CaO2 (I4/mmm) by ML-r2SCAN shifted to the HSE06 gap → refractive index n (λ = 589 nm) 1.8
Ca2NbV2CoO11 (P2_1) by ML-r2SCAN+U shifted to the HSE06 gap → refractive index n (λ = 589 nm) 2.2
C13H17ClN2O (P-1) by ML-r2SCAN+rVV10 shifted to the HSE06 gap → refractive index n (λ = 589 nm) 1.8
CuCrF6 (R-3) by ML-r2SCAN shifted to the HSE06 gap → refractive index n (λ = 589 nm) 2.5
Sr2P4IrWO16 (P2_1) by ML-r2SCAN shifted to the HSE06 gap → refractive index n (λ = 589 nm) 1.8
CaNa2PdF6 (C2/m) by ML-r2SCAN shifted to the HSE06 gap → refractive index n (λ = 589 nm) 1.5
Rb2ZnPd2O6 (C2/m) by ML-r2SCAN shifted to the HSE06 gap → refractive index n (λ = 589 nm) 2.4
RbSi2Te7Br (Cm) by ML-r2SCAN+rVV10 shifted to the HSE06 gap → refractive index n (λ = 589 nm) 3.7